Estimates, from a fitted model

Table. ML-estimated Debye characteristic temperature [K].
Fe₃.₉₂Ni₀.₀₈Al₁₃ 546
Co6 Cr11 Si6 568
Cd3 O10 Te3 298
Fe₀.₃Co₀.₇As₂ 457
O7 P12 Pd17 (C2/m, monoclinic) 235
Cd1 H7 Pd2 260
Se1 Si3 Sr1 353
B2 Ni2 Yb1 (I4/mmm, tetragonal) 363
Nb3 Ni1 Sb6 309
FeSrCoO4 393
Cd1 Sb2 Si1 223
Cr1 Ge1 Sb1 306
Ga2 La1 O2 321
Al6 I1 Lu1 334
Dy1 K1 Se4 Si1 187
Bi1 Cu1 Mn1 (P6₃mc, hexagonal) 189